# Estimates from a network trained on simulations for possibly hypothetical materials (not first-principles results)

ML-r²SCAN run on orthorhombic AlMg2SbO6 (No. 38) finished: E_f = -2.54 eV/atom
ML-r²SCAN+rVV10 run on KBi2Se3Cl (Fdd2) finished: K0 = 28.7 GPa